Properties predicted by machine learning

Mn2Ti7 in C2/m, no. 12, (301) face by ML-RPBE => adsorption energy of CO calculated with the RPBE functional -2.90 eV
GaN in Fm-3m, (111) surface by an ML model of the study of adsorption in HSE06 (starting from r2SCAN's structures) => O adsorption energy (HSE06) 1.54 eV
C3Ga2N3Zr8 in P-3m1, no. 164, (01-12) face by an ML model of the study of adsorption in HSE06 (starting from r2SCAN's structures) => H adsorption energy (HSE06) -0.88 eV
Li2MnO3 in C2/m, no. 12, (20-1) face by ML-r²SCAN => E_ads(F) from r2SCAN 0.54 eV
B2SnTa3 in R3m, no. 160, (13-41) face by an ML model of the study of adsorption in HSE06+D4 (starting from r2SCAN's structures) => E_ads of OH (HSE06+D4) -2.00 eV
Mn3Te4V in P6_3/mmc, no. 194, (10-13) face by an ML model of the study of adsorption in HSE06+D4 (starting from r2SCAN's structures) => E_ads of CO (HSE06+D4) -0.99 eV
MgNi in P6_3/mmc, no. 194, (11-20) face by ML-RPBE => DFT-RPBE adsorption energy E_ads of N -0.35 eV
As4Ca2TiZr in P2/m, no. 10, (100) face by ML-RPBE => DFT-RPBE adsorption energy E_ads of Cl -0.94 eV